amorphous Y70B30 oxynitride with 22% N
functional: ML-r²SCAN+rVV10
remark: a learned potential made the glass
elastic modulus: 101 GPa

amorphous Y67Zr33 oxide
functional: ML-r²SCAN+rVV10
remark: a learned potential made the glass
elastic modulus: 122 GPa

amorphous Y42Zr37Sn21 oxide
functional: ML-r²SCAN+rVV10
remark: a learned potential made the glass
elastic modulus: 125 GPa

amorphous Si0.62Sn0.27Pb0.11Ox
functional: ML-r²SCAN+rVV10
remark: a learned potential made the glass
elastic modulus: 64 GPa

amorphous Se0.56Sb0.24P0.13Pb0.07
functional: ML-r²SCAN+rVV10
remark: a learned potential made the glass
elastic modulus: 20 GPa

amorphous As0.42Se0.23Sb0.18Ga0.17
functional: ML-r²SCAN+rVV10
remark: a learned potential made the glass
elastic modulus: 36 GPa

amorphous silicon lanthanum magnesium oxynitride (Si0.45La0.34Mg0.21O0.587N0.689)
functional: ML-r²SCAN+rVV10
remark: a learned potential made the glass
elastic modulus: 112 GPa

amorphous Sb20Se40S40
functional: ML-r²SCAN+rVV10
remark: a learned potential made the glass
elastic modulus: 15 GPa